Machine-learning estimates for materials that may not exist (not calculations).

crystal; symmetry; case; method; antisite pair formation energy (nearby sites) [eV]
As7PSn8; F-43m, No. 216; interchange of one As atom and one Sn atom, charge: 0; ML-r2SCAN+rVV10; 0.47
C40 titanium disilicide; -; interchange of one Si atom and one Ti atom, charge: 0; ML-DFT-r2SCAN; 3.98
CaGe3Pd; Pm-3n, No. 223; interchange of one Ca atom and one Ge atom, charge: 0; ML-DFT-r2SCAN; 1.60
Cu2Mo3As3; P-6m2; As and Mo on each other's sites, charge: 0; ML-DFT-r2SCAN; 3.88
MgO3Pt; R3c, No. 161; interchange of one Mg atom and one Pt atom, charge: 0; ML-DFT-r2SCAN; 1.14
BeHgSe2; Pmn2_1, No. 31; interchange of one Be atom and one Hg atom, charge: 0; ML-r2SCAN+rVV10; 0.08
BSi2; Pbam, No. 55; interchange of one Si atom and one B atom, charge: 0; ML-r2SCAN+rVV10; 1.87
Pd2Zn; Pnma, No. 62; interchange of one Pd atom and one Zn atom, charge: 0; ML-DFT-r2SCAN; 1.25
ZrMoAl; Imma; Mo and Zr on each other's sites, charge: 0; ML-DFT-r2SCAN; 1.49
H4O4Si3; I-42d, No. 122; interchange of one H atom and one Si atom, charge: 0; ML-DFT-r2SCAN; 4.44
CaCoN3; Pmma, No. 51; interchange of one Co atom and one Ca atom, charge: 0; ML-DFT-r2SCAN; 3.96
TiSnF6; P2/c; Sn and Ti on each other's sites, charge: 0; ML-r2SCAN+rVV10; 2.20